Calculated results with some random noise added

{"formula": "4H-silicon carbide", "case": "beryllium–fluorine complex (Be_{Si}–F_{i})", "xc": "approximate HSE", "remark": "Be_Si–F_i can rearrange into a lower defect", "binding energy of the complex for Be_{Si}⁻² + F_{i}⁻¹ -> (Be_{Si}–F_{i})⁻³ (energy cost of separating the pair) [eV]": -0.99}
{"formula": "ZrN", "sg": "Fm-3m", "case": "Ge migration by the vacancy mechanism, rock-salt, on Zr's site, paired with a vacancy of Zr", "xc": "approximate r²SCAN", "3D migration barrier [eV]": 2.52}
{"formula": "monoclinic zirconia", "case": "fluorine–lanthanum complex (F_{O}–La_{Zr})", "xc": "approximate HSE", "binding energy of the complex for neutral defects (energy cost of separating the pair) [eV]": 4.73}
{"formula": "Al2O3 (alumina)", "sg": "R-3c", "case": "interstitial silicon diffusion, corundum, charge state 0", "xc": "approximate r²SCAN", "2D migration barrier in the (0 0 1) plane [eV]": 2.23}